These calculated values have been blurred a little, so none is exact.

The short answer is that the approximate r2SCAN+rVV10 with HSE06 band edges VBO (bottom layer relative to the top layer) for a ZrSe2/PtSe2 van der Waals heterostructure (remark: this method failed a lab check: barrier for holes) is about 0.3 eV.
The approximate r2SCAN+rVV10 with HSE06 band edges value of the VBO (bottom layer relative to the top layer) for a PbI2/PtSSe van der Waals heterostructure (remark: this method failed a lab check: barrier for holes) is 1.44 eV.
The VBO (bottom layer relative to the top layer) that approximate r2SCAN+rVV10 with HSE06 band edges assigns to a MoTe2/WSe2 van der Waals heterostructure (remark: this method failed a lab check: barrier for holes) is about 0.3 eV.
In this work, the VBO (bottom layer relative to the top layer) for PbBi2Te4 on WS2 (remark: this method failed a lab check: barrier for holes) at the approximate r2SCAN+rVV10 with HSE06 band edges level is -0.53 eV.
The approximate r2SCAN+rVV10 with HSE06 band edges value of the VBO (bottom layer relative to the top layer) for a PtSeTe/WS2 van der Waals heterostructure (remark: this method failed a lab check: barrier for holes) is -1.03 eV.
In approximate r2SCAN+rVV10 with HSE06 band edges, the VBO (bottom layer relative to the top layer) associated with Mo0.25W0.75Te2 on In2Se3-oct (remark: unreliable, as it has next to no gap; this method failed a lab check: barrier for holes) is -1.69 eV.
Property: VBO (bottom layer relative to the top layer); system: a W0.75Mo0.25S2/MoTe2 van der Waals heterostructure (remark: this method failed a lab check: barrier for holes); approximate r2SCAN+rVV10 with HSE06 band edges value: about 1.1 eV.
According to approximate r2SCAN+rVV10 with HSE06 band edges, the VBO (bottom layer relative to the top layer) for a PtSe2/Bi2Te2Se van der Waals heterostructure (remark: this method failed a lab check: barrier for holes) equals about -0.32 eV.
For a PtSe2/ZrNI van der Waals heterostructure (remark: this method failed a lab check: barrier for holes), the VBO (bottom layer relative to the top layer) at the approximate r2SCAN+rVV10 with HSE06 band edges level of theory is about 0.5 eV.
The approximate r2SCAN+rVV10 with HSE06 band edges number for the VBO (bottom layer relative to the top layer) of a W0.75Mo0.25Te2/WSSe van der Waals heterostructure (remark: this method failed a lab check: barrier for holes) is -0.48 eV.
The approximate r2SCAN+rVV10 with HSE06 band edges VBO (bottom layer relative to the top layer) for ZrSSe on In2Se3-up (remark: this method failed a lab check: barrier for holes) is about -0.67 eV.
According to approximate r2SCAN+rVV10 with HSE06 band edges, the VBO (bottom layer relative to the top layer) for a Bi2Te2S/ZrS3 van der Waals heterostructure (remark: this method failed a lab check: barrier for holes) equals -0.69 eV.
With exchange and correlation described by approximate r2SCAN+rVV10 with HSE06 band edges, the VBO (bottom layer relative to the top layer) for PbBi2Te4 on ZrSeS (remark: this method failed a lab check: barrier for holes) is about -1.0 eV.
Density functional theory with approximate r2SCAN+rVV10 with HSE06 band edges puts the VBO (bottom layer relative to the top layer) for a WSeTe/WSe2 van der Waals heterostructure (remark: this method failed a lab check: barrier for holes) at about -0.10 eV.
